Machine-learning estimates for materials that may not exist (not first-principles results).

ML-r²SCAN+rVV10 gives amorphous Ge33Sb26Te26Se15 (remark: a learned potential made the glass) an energy of formation of 0.03 eV/atom.

ML-r²SCAN+rVV10 predicts that glassy Ba–Si–Li–O (28.8 at.% Ba, 11.4 at.% Si, 5.5 at.% Li and 54.3 at.% O) (remark: a learned potential made the glass) has an energy of formation of -3.06 eV/atom.

ML-r²SCAN+rVV10 predicts that amorphous La53Si26Al21 oxide (remark: a learned potential made the glass) has an energy of formation of -3.50 eV/atom.

ML-r²SCAN+rVV10 predicts that amorphous Si64Zn36 oxide (remark: a learned potential made the glass) has an energy of formation of -2.56 eV/atom.

ML-r²SCAN+rVV10 gives glassy Ti–Ta–Al–O (21.1 at.% Ti, 7.2 at.% Ta, 4.6 at.% Al and 67.1 at.% O) (remark: a learned potential made the glass) an energy of formation of -3.22 eV/atom.

ML-r²SCAN+rVV10 gives glassy Si–B–O–N (28.1 at.% Si, 10.9 at.% B, 37.8 at.% O and 23.2 at.% N) (remark: a learned potential made the glass) an energy of formation of -2.06 eV/atom.

ML-r²SCAN+rVV10 gives amorphous P63Bi25La12 oxide (remark: a learned potential made the glass) an energy of formation of -2.33 eV/atom.

ML-r²SCAN+rVV10 gives glassy Si–Hf–Zr–O (14 at.% Si, 10 at.% Hf, 9.3 at.% Zr and 66.7 at.% O) (remark: a learned potential made the glass) an energy of formation of -3.35 eV/atom.